# Surrogate-model predictions for possibly hypothetical materials (not first-principles results)

Crystal; Symmetry; System; Theory; Remark; Result
Nb7PdSe; P4/nmm; (211) surface; ML-RPBE; -; N adsorption energy (RPBE) -2.35 eV
HgCu2CaZn2O6; P4/mmm; -; ML-r2SCAN meta-GGA; without LO-TO splitting; highest-frequency Γ mode without LO–TO splitting 694 cm^-1
interface of La0.5Y0.5Al0.5Sc0.5O3 with LaYO3, strained to LaYO3 (001); -; -; an ML model of a dielectric-dependent hybrid + spin-orbit coupling; this method failed a lab check; CBM of LaYO3 relative to La0.5Y0.5Al0.5Sc0.5O3 0.76 eV
LiLaPt6S8; Pm-3; (100) surface; ML-GGA-PBEsol; -; E_vac − EF 4.56 eV
amorphous Si24Ge11S65; -; -; ML-HSE06 hybrid DFT; a learned potential made the glass; predicted electronic band gap ignoring tail states 3.36 eV
HfPt2; I4/mmm; (100) surface; ML-r2SCAN meta-GGA; -; specific surface energy 1.97 J/m²
AgCoF6; R-3; (01-12) slab, from the bulk band edges; ML-HSE06 hybrid DFT; -; VBM depth below vacuum 10.34 eV
NbInBa2O6; Fm-3m; V_Ba× center, under barium-rich conditions; ML-r2SCAN meta-GGA; -; formation energy 9.80 eV